| formula | symmetry | functional | result |
|---|---|---|---|
| Mg3Hf2TiO9 | C2/m | ML-r²SCAN+U and HSE06 | static dielectric constant 23.8 |
| BiZn2PO6 | P-1 | ML-DFT (r2SCAN) | bulk modulus 94 GPa |